Surrogate-model predictions

Rh(111) on top of VN(110) (rock salt structure); ML-estimated r²SCAN+rVV10 (remark: this method has passed no lab check, and failed one on pairs that react); work of separation: 4.1 J/m²
Si(111) (Fd-3m) with a PtSe2(0001) (P-3m1) overlayer; ML-estimated r²SCAN+rVV10 (remark: this method failed a lab check: work of separation); work of separation: 1.7 J/m²
Rh(111) (Fm-3m) with a PaIr3(110) (Pm-3m) overlayer; ML-estimated r²SCAN+rVV10; work of separation: 4.6 J/m²
Y2O3(110) (Ia-3) with a TiH2(112) (I4/mmm) overlayer; ML-estimated r²SCAN+rVV10 (remark: this method failed a lab check: work of separation); work of separation: 1.6 J/m²
P42/mnm TaO2(110) on F-43m CuCl(110); ML-estimated r²SCAN+rVV10 (remark: this method failed a lab check: work of separation); work of separation: 0.6 J/m²
MgAl2O4(110) (Fd-3m) with an Y2BiO2(001) (I4/mmm) overlayer; ML-estimated r²SCAN+rVV10 (remark: this method failed a lab check: work of separation); work of separation: 1.5 J/m²
Mg2Si(111) (Fm-3m) with a CaCd2Sb2(0001) (P-3m1) overlayer; ML-estimated r²SCAN+rVV10; work of separation: 1.5 J/m²
Ti3AlC2(0001) (P6_3/mmc) with a CoGe(001) (C2/m) overlayer; ML-estimated r²SCAN+rVV10; work of separation: 4.2 J/m²
ZnRh2O4(110) (Fd-3m) with a Cs(110) (Im-3m) overlayer; ML-estimated r²SCAN+rVV10 (remark: this method failed a lab check: work of separation); work of separation: 1.6 J/m²
Ag2O(110) (Pn-3m) with an Au(110) (Fm-3m) overlayer; ML-estimated r²SCAN+rVV10 (remark: this method failed a lab check: work of separation); work of separation: 1.8 J/m²
NiSb2(010) (Pnnm) with a VB2(10-11) (P6/mmm) overlayer; ML-estimated r²SCAN+rVV10; work of separation: 1.3 J/m²
SiC(110) (F-43m) with a MnO2(110) (P4_2/mnm) overlayer; ML-estimated r²SCAN+rVV10; work of separation: 2.2 J/m²